an ML model of a learned potential gives amorphous silicon scandium oxynitride (Sc/(Si+Sc) = 0.16, N/(N+O) = 0.28) a mass density of 2.68 g/cm^3.
an ML model of a learned potential gives a-Ga0.71Al0.16La0.13O1.5 a mass density of 4.42 g/cm^3.
an ML model of a learned potential gives amorphous Si56Al44 oxide a mass density of 2.42 g/cm^3.
an ML model of a learned potential predicts that amorphous Y52Si40Mg8 oxide has a mass density of 4.04 g/cm^3.
an ML model of a learned potential predicts that a-Y0.72Si0.16Al0.12O1.58 has a mass density of 4.54 g/cm^3.
an ML model of a learned potential gives amorphous Ta14Ge7Se72S7 a mass density of 4.42 g/cm^3.
an ML model of a learned potential gives a-Si0.18As0.14Sb0.2Se0.05S0.43 a mass density of 3.18 g/cm^3.
an ML model of a learned potential predicts that a-Ge0.05As0.52Te0.23S0.2 has a mass density of 4.42 g/cm^3.
an ML model of a learned potential gives amorphous silicon aluminum oxynitride (Al/(Si+Al) = 0.07, N/(N+O) = 0.06) a mass density of 2.28 g/cm^3.
an ML model of a learned potential predicts that a-Mg0.48Ti0.4Sc0.12O1.46 has a mass density of 3.84 g/cm^3.
an ML model of a learned potential gives a-Si0.23Te0.77 a mass density of 4.69 g/cm^3.
an ML model of a learned potential gives amorphous Sb oxynitride with 17% N a mass density of 4.98 g/cm^3.